Surrogate-model predictions

compound & functional & work per unit area to separate the interface into two free surfaces [J/m^2] \\
\hline
orthorhombic PtGe(101)/hexagonal VP(10-10) stack & ML-estimated r2SCAN+rVV10 & 2.09 \\